formula, method, remark, CBO (ZnCaO2 relative to GaN) [eV]
ZnCaO2–GaN interface, ML-r2SCAN with hybrid band edges, a learned potential made the glass; this method failed a lab check, 0.2